Machine-learning estimates for known or invented materials.

Q: What does ML-r2SCAN give for the silver–aluminum anti-site defect pair in AgAl in P-3m1, #164 (charge: 0)?
A: The ΔE for site exchange of a nearby atom pair is 0.50 eV.